A fitted model's guesses for real and hypothetical materials.

ML-r²SCAN+U shifted to the HSE06 gap predicts that TcBaTeO₆ (#163) has a birefringence at 589 nm of 0.161.